# Properties predicted by machine learning for known or invented materials (not first-principles results)

At the ML-r²SCAN+rVV10 and r²SCAN level, tetragonal Cu4HfTe4 in I-42m shows a largest longitudinal open-circuit electric field per unit uniaxial stress of 3 mV m/N.
At the ML-r²SCAN+rVV10 and r²SCAN level, triclinic Rb2Ca2Al3Si4Sb5 in P1 shows a largest longitudinal open-circuit electric field per unit uniaxial stress of 33 mV m/N.
At the ML-r²SCAN level, orthorhombic GdYAl2O6 in Pmn21 shows a largest longitudinal open-circuit electric field per unit uniaxial stress of 8 mV m/N.
According to ML-r²SCAN, orthorhombic Zn2SnTiP4 in Pmn21 has a largest longitudinal open-circuit electric field per unit uniaxial stress of 10 mV m/N.
According to ML-r²SCAN+U and HSE06, BaCoTeO6 in C2 has a largest longitudinal open-circuit electric field per unit uniaxial stress of 34 mV m/N.
According to ML-r²SCAN+rVV10 and r²SCAN, orthorhombic GaAl2P3 in Cmc21 has a largest longitudinal open-circuit electric field per unit uniaxial stress of 8 mV m/N.
According to ML-r²SCAN, monoclinic BeGeAsSb in Cc has a largest longitudinal open-circuit electric field per unit uniaxial stress of 15 mV m/N.
According to ML-r²SCAN+rVV10 and r²SCAN, In7Te10 in P6cc has a largest longitudinal open-circuit electric field per unit uniaxial stress of 30 mV m/N.
According to ML-r²SCAN+rVV10 and r²SCAN, tetragonal K2MgSnTe4 in I-42m has a largest longitudinal open-circuit electric field per unit uniaxial stress of 45 mV m/N.
According to ML-r²SCAN, CaAl2O4 in P21 has a largest longitudinal open-circuit electric field per unit uniaxial stress of 80 mV m/N.
At the ML-r²SCAN+U and HSE06 level, tetragonal Ra2SnGe2O7 in P-421m shows a largest longitudinal open-circuit electric field per unit uniaxial stress of 22 mV m/N.
According to ML-r²SCAN, alpha-cuprous aluminum tetrachloride has a largest longitudinal open-circuit electric field per unit uniaxial stress of 135 mV m/N.